Estimates, from a fitted model

# ML-estimated linear thermal expansion coefficient [10⁻⁶/K]; ML-estimated Debye θ [K]; ML-estimated bulk modulus B [GPa]; ML-estimated melting point [kelvins]; ML-estimated formation enthalpy [eV/atom]
Ca5P3O12.89H0.89F0.09I0.034Br0.006 (#176), 13 530 92 1747 -3.15
Al2InAs3 (#9), 5.0 320 72 1452 -0.51
Al2BaGeS6, 11 290 38.4 1323 -1.37
V3Si0.4F0.6, 10 510 190 1954 -0.84
LaNi0.4Cu0.6O3, 12 390 155 1723 -2.39
CaSr3Sb2O9, 10 450 121 2213 -2.70
NPtSb, 7.1 360 222 1450 -0.21
Y2MgGe2, 13 380 76 1923 -0.85